ML-r2SCAN+U gives Sr₂La₂GaFeO₈ [Cm] a modulus of rigidity of 65 GPa.

ML-r2SCAN+rVV10 with HSE06 band edges predicts that a Pb(100) contact to single-layer WSi₂N₄ (remark: this method failed a lab check) has an n-type Schottky barrier height of 0.78 eV.

ML-r2SCAN0 gives RbUCrBi₂NO₁₂ [P2₁/c] a low-frequency dielectric constant of 10.9.

ML-r2SCAN+rVV10 gives amorphous Zr67Sb33 oxide (remark: a learned potential made the glass) a modulus of elasticity of 116 GPa.